Predictions of a model fitted to DFT for real and hypothetical materials.

- YRh5 on O-terminated diamond(001): ML-r2SCAN interface energy per unit area -2.7 J m⁻²